{"formula": "Co3GaGe3 (021) surface", "sg": "F222", "xc": "ML-r2SCAN meta-GGA", "work function [eV]": 4.68}
{"formula": "Ru2GaB (011) surface", "sg": "Cmcm", "xc": "ML-DFT (PBEsol)", "work function [eV]": 4.86}
{"formula": "YFe3", "sg": "Cmcm", "case": "(111) surface", "xc": "ML-r2SCAN meta-GGA", "work function [eV]": 3.26}
{"formula": "Cr4GeC2S", "sg": "P-6m2", "case": "(11-20) surface", "xc": "ML-r2SCAN meta-GGA", "work function [eV]": 4.22}